# Properties predicted by machine learning for known or invented materials (not calculations)

We ran ML-DFT-r2SCAN on Ca2Al2SiO7 (P21) (at 300 K) and found that its isotopically pure lattice thermal conductivity is 2.2 W/(m K). We ran ML-r²SCAN, with HSE06's ε∞ on orthorhombic Cr1 F10 Ra2 Ru1 (Pnma, #62) and found that its static dielectric constant is 8. We ran ML-r²SCAN with HSE06 band edges on a substitutional manganese impurity at the tin site (Mn_Sn) in orthorhombic Pd3 Se8 Sn2 (Pbam, #55) (in the growth that favours it most) (remark: further charges may be stable) and found that its formation energy with Fermi level in mid gap is 0.7 eV. When the Cu (111)/ML GeS contact is calculated with ML-r²SCAN+rVV10 with HSE06 band edges (remark: this method failed a lab check), the electron barrier is 1.0 eV.